The following values are all machine-learning estimates of the named functional's results, rather than calculations or measurements. Some random noise has been added.

For a single SbBe2V defect in germanium, the estimated HSE06 overall cluster binding energy (all species neutral, positive when more stable than the fully separated parts) is 3.02 eV.
For the total neutral-cluster binding energy for the GeInV complex in Si, the estimated HSE06 value is 2.75 eV.
Applied to the nearest-neighbour pair of substitutional S on the O site and Ba substituting for Ge in quartz-type GeO2, estimated HSE06 gives the pair binding energy (neutral charge states, negative if unbound) as about 2.34 eV.
The estimated r2SCAN result for the bulk-to-interface transfer energy (dopant energy at the best interface site minus that in the semiconductor) of the Mo_i defect in the interfacial region of YPt2/Si(001) (remark: an idealized interface) is -2.08 eV.
In this work, the relaxed separation work (lower of the values for leaving the impurity on the film or on the substrate) for a layer of Pt(111) on a substrate of La2O3(0001) (A-type sesquioxide structure) with a sheet density of 5.3e14 B atoms per cm² sandwiched between them (remark: this method failed a lab check: a work of adhesion's change between two substrates) at the estimated r2SCAN+rVV10 level is 2.1 J/m2.
